Machine-learning estimates for materials that may not exist (not first-principles results)

formula; theory; unrelaxed work of separation [J/m²]
monolayer SnSe2 on ZrSiTe; ML-r2SCAN+rVV10; 0.26
W(111)/BiOI monolayer junction; ML-r2SCAN+rVV10; 0.90